hexagonal CsZnCO₃F (space group P6̄c2)
functional: ML-HSE06
electronic permittivity: 2.50

K7CaLu2B15O30 (space group R32)
functional: ML-r2SCAN
electronic permittivity by r2SCAN: 2.36

orthorhombic CuRbTeS₃ (space group Pbca)
functional: ML-r2SCAN and r2SCAN+rVV10
electronic permittivity: 6.34

tetragonal AlGaSmGdO₆ (space group I4₁/a)
functional: ML-HSE06
electronic permittivity: 3.94

orthorhombic PbZn₂₄Zr₇S₄₀ (space group Pmc2₁)
functional: ML-r2SCAN
electronic permittivity: 6.72

K12Sr3Al2Cd3As10 (space group P1)
functional: ML-r2SCAN and r2SCAN+rVV10
electronic permittivity: 6.56

monoclinic V₂Gd₅O₁₂ (space group C2)
functional: ML-r2SCAN+U and HSE06
electronic permittivity: 4.46

monoclinic Bi₈Te₃Se₉ (space group P2/m)
functional: ML-r2SCAN
electronic permittivity by r2SCAN: 18.8

MnNbO3 (space group P-1)
functional: ML-HSE06
electronic permittivity: 5.89

rhombohedral Bi₂GeSe₄ (space group R3)
functional: ML-r2SCAN
electronic permittivity by r2SCAN: 17.5

K3Au3Sb2 (space group R-3m)
functional: ML-HSE06
electronic permittivity: 9.1

La(CO3)Cl (space group P-62m)
functional: ML-r2SCAN
electronic permittivity: 3.48

monoclinic Ti₃Zr₆P₄N₈ (space group C2/c)
functional: ML-r2SCANh
electronic permittivity: 13.2

orthorhombic BaSb₆O₁₆ (space group Amm2)
functional: ML-r2SCANh
electronic permittivity: 3.61

triclinic AlGaMgSSe₃ (space group P1)
functional: ML-HSE06
electronic permittivity: 5.07

triclinic C₁₇H₁₄ClIO₂S (space group P1̄)
functional: ML-r2SCAN
electronic permittivity by r2SCAN: 3.08

monoclinic VHfO₄ (space group P2₁/c)
functional: ML-HSE06
electronic permittivity: 5.34

tetragonal VTiScO₄ (space group P4₃22)
functional: ML-HSE06
electronic permittivity: 5.17

tetragonal Mg₇O₇HF (space group P4̄)
functional: ML-r2SCAN+rVV10 and HSE06
electronic permittivity: 2.65

triclinic PtO₂F₂ (space group P1̄)
functional: ML-r2SCAN and r2SCAN+rVV10
electronic permittivity: 6.92

rhombohedral ZnCO₃ (space group R3̄)
functional: ML-r2SCAN
electronic permittivity: 3.30

monoclinic BiAc₃S₃ (space group Cc)
functional: ML-HSE06
electronic permittivity: 8.4

Ba2SiP4 (space group I-42d)
functional: ML-HSE06
electronic permittivity: 8.1

Rb3GeBi9S16 (space group C2/m)
functional: ML-r2SCAN
electronic permittivity: 9.3

tetragonal Cu₄Cr₃VCa₄S₁₂ (space group P4̄m2)
functional: ML-HSE06
electronic permittivity: 6.63

triclinic C₆H₆I₂N₂O (space group P1̄)
functional: ML-r2SCANh
electronic permittivity: 3.48

ZnNbF6 (space group P312)
functional: ML-HSE06
electronic permittivity: 2.27

monoclinic KH₂PO₂ (space group C2/c)
functional: ML-HSE06
electronic permittivity: 2.23

Rb2SrThS4 (space group P2/m)
functional: ML-HSE06
electronic permittivity: 4.05

monoclinic HfCl₄ (space group P2/c)
functional: ML-r2SCAN and r2SCAN+rVV10
electronic permittivity: 3.15

monoclinic Ca₂Sr₇O₉ (space group P2/m)
functional: ML-r2SCAN
electronic permittivity by r2SCAN: 3.49

Ba2YGaS5 (space group Cmc21)
functional: ML-r2SCAN and r2SCAN+rVV10
electronic permittivity: 5.14